Output of a DFT surrogate for real and hypothetical materials (not simulated directly).

Cmcm ScGe2(010) on Pnnm FeAs2(101)
functional: ML-r2SCAN+rVV10
remark: this method failed a lab check
separation work: 2.57 J/m2

fcc Cu(100) on Si₂As₂O(110) (Cmc2₁)
functional: ML-r2SCAN+rVV10
remark: this method failed a lab check
separation work: 1.66 J/m2

Pm-3m ThRh3(100) on P42/mnm Ti2N(110)
functional: ML-r2SCAN+rVV10
remark: this method failed a lab check
separation work: 5.74 J/m2

cubic AlP(110) on orthorhombic SrGa₂Te₄(010)
functional: ML-r2SCAN+rVV10
remark: this method failed a lab check
separation work: 0.40 J/m2

cubic TiW(110) [bcc (110)] on SrNd₂O₄(101) (Pnma)
functional: ML-r2SCAN+rVV10
remark: this method failed a lab check
separation work: 1.80 J/m2

cubic YIr₂(100) on tetragonal BaTiO₃(100)
functional: ML-r2SCAN+rVV10
remark: this method failed a lab check
separation work: 2.65 J/m2

Pmn21 Cu2MgSiSe4(110) on P21/c BaO2H2(10-1)
functional: ML-r2SCAN+rVV10
remark: this method failed a lab check
separation work: 0.63 J/m2

tetragonal AgYTe₂(100) on cubic SrTiO₃(100), lattice match 4
functional: ML-r2SCAN+rVV10
remark: this method failed a lab check
separation work: 0.40 J/m2

P63mc ZnO(11-20) on P42/nmc HgI2(001)
functional: ML-r2SCAN+rVV10
remark: this method failed a lab check
separation work: 0.35 J/m2

cubic TbHg(100) on orthorhombic GeAsSe(001), lattice match 2
functional: ML-r2SCAN+rVV10
remark: this method failed a lab check
separation work: 3.19 J/m2

tetragonal Ti₅Te₄(110) on cubic SnF₃(100)
functional: ML-r2SCAN+rVV10
remark: this method failed a lab check
separation work: 0.72 J/m2

R-3m LiPb(10-11) on Cm ScAl3N4(010) [wurtzite (11-20)]
functional: ML-r2SCAN+rVV10
remark: this method failed a lab check
separation work: 1.15 J/m2